Estimated by a model fitted to DFT

α-Al2O3 in R-3c, Be on Al's site next to Zn on Al's site by ML-estimated HSE06 → pair binding energy (isolated defects minus complex) for neutral defects 0.56 eV
monoclinic O2Zr in P21/c, nearest-neighbor Sb_Zr–Al_Zr pair by surrogate HSE06 → pair binding energy (isolated defects minus complex) for neutral defects 3.35 eV
wurtzite GaN in P63mc, nearest-neighbor Nb_Ga–In_Ga pair by ML-estimated HSE06 → pair binding energy (isolated defects minus complex) for Fermi level at the valence band maximum 0.09 eV
beta-Ga2O3 in C2/m, nearest-neighbor C_i–Mo_Ga pair by ML-HSE06 → pair binding energy (isolated defects minus complex) for Fermi level in the middle of the gap -0.5 eV
molybdenite (MoS2) in P63/mmc, nearest-neighbor Cl_i–Ge_Mo pair by ML-HSE06 → pair binding energy (isolated defects minus complex) for Fermi level at the conduction band minimum 0.68 eV
monoclinic HfO2, nearest-neighbor Sn_Hf–As_O pair by ML-estimated HSE06 → pair binding energy (isolated defects minus complex) for Fermi level in the middle of the gap 0.73 eV
4H-CSi, nearest-neighbor H_i–Ge_Si pair by surrogate HSE06 → pair binding energy (isolated defects minus complex) for Ge_Si^{×} + H_i^{•} → (Ge_Si–H_i)^{•} 0.14 eV
rutile SnO2 in P42/mnm, In on Sn's site next to Re on Sn's site by estimated HSE06 → pair binding energy (isolated defects minus complex) for In_Sn′ + Re_Sn^{••} → (In_Sn–Re_Sn)^{•} 1.07 eV
diamond cubic Si in Fd-3m, nearest-neighbor Na_i–Na_i pair by ML-predicted HSE06 → pair binding energy (isolated defects minus complex) for Na_i^{•} + Na_i^{•} + 2 e⁻ → (Na_i–Na_i)^{×} -0.03 eV
GaInO4Zn in P2/m, nearest-neighbor Sr_In–Mg_Zn pair, long-range-ordered alloy by ML-estimated HSE06 → pair binding energy (isolated defects minus complex) for Mg_Zn^{×} + Sr_In′ → (Mg_Zn–Sr_In)′ -0.02 eV
rhombohedral AlLaO3, nearest-neighbor Sn_Al–Mg_Al pair by ML-estimated HSE06 → pair binding energy (isolated defects minus complex) for Mg_Al′ + Sn_Al^{×} → (Mg_Al–Sn_Al)′ 0.05 eV
α-quartz SiO2 in P3221, As on Si's site next to interstitial Cu by ML-HSE06 → pair binding energy (isolated defects minus complex) for As_Si^{•} + Cu_i^{••} → (As_Si–Cu_i)^{•••} -2.2 eV
beta-N4Si3 in P63/m, nearest-neighbor Mg_Si–Li_Si pair by ML-HSE06 → pair binding energy (isolated defects minus complex) for Li_Si^{×} + Mg_Si^{×} → (Li_Si–Mg_Si)^{×} 1.73 eV
zincite (OZn), nearest-neighbor Y_Zn–Ta_Zn pair by ML-predicted HSE06 → pair binding energy (isolated defects minus complex) for Ta_Zn^{•} + Y_Zn^{•} → (Ta_Zn–Y_Zn)^{••} -0.3 eV
tungstenite (S2W) in P63/mmc, nearest-neighbor Mo_W–Ba_W pair by surrogate HSE06 → pair binding energy (isolated defects minus complex) for Ba_W^{×} + Mo_W^{×} → (Ba_W–Mo_W)^{×} 0.11 eV
HfO4Zr in Pc, nearest-neighbor Ti_Zr–Al_Zr pair, long-range-ordered alloy by surrogate HSE06 → pair binding energy (isolated defects minus complex) for Al_Zr^{×} + Ti_Zr^{•} → (Al_Zr–Ti_Zr)^{•} 0.39 eV
bixbyite In2O3, nearest-neighbor S_O–S_O pair by estimated HSE06 → pair binding energy (isolated defects minus complex) for Fermi level in the middle of the gap 0.56 eV
Si2N2O in Cmc21, F on N's site next to Sc on Si's site by estimated HSE06 → pair binding energy (isolated defects minus complex) for F_N′′ + Sc_Si′ → (F_N–Sc_Si)′′′ -0.39 eV
rutile O2Ti in P42/mnm, nearest-neighbor H_i–Br_O pair by estimated HSE06 → pair binding energy (isolated defects minus complex) for Br_O^{•} + H_i^{•} → (Br_O–H_i)^{••} 0.03 eV